Estimated by a model fitted to DFT

At the ML-predicted r²SCAN+rVV10 level, La (001) on top of thortveitite-structured Sc2Si2O7 (110) (remark: this method failed a lab check: a work of adhesion's change between two substrates) shows a work of separation of 1 J/m^2.

According to ML-predicted r²SCAN+rVV10, R3m GeTe(11-20) on P63/mmc BaAgP(10-12) has a work of separation of 1.12 J/m^2.